Estimates for ideal, clean interfaces

ML-estimated r²SCAN+rVV10 run on Nb5Si3 (100)/Zr3GeO8 (001) interface (remark: this method failed a lab check: work of separation) finished: work of separation = 2.65 J/m²
ML-estimated r²SCAN+rVV10 run on FePd (001)/CdF2 (111) interface (remark: this method failed a lab check: work of separation) finished: work of separation = 1.82 J/m²
ML-estimated r²SCAN+rVV10 run on R-3m PtCoO2(0001) on I4/mmm WSi2(110) finished: work of separation = 5.73 J/m²
ML-estimated r²SCAN+rVV10 run on Nb3Au (111)/GaP (111)A interface (remark: this method failed a lab check: work of separation) finished: work of separation = 3.48 J/m²